Surrogate-model predictions

crystal; space group; system; theory; remark; result
monoclinic HfO2; P21/c; arsenic atom occupying an oxygen site next to strontium replacing a hafnium atom; ML-HSE06; shallow levels aren't counted; (+1/-1) level measured from the valence band maximum 2.66 eV
GaN; P63mc; migration of interstitial bismuth, wurtzite, charge +3; surrogate r2SCAN; -; kinetic barrier to long-range diffusion 1.54 eV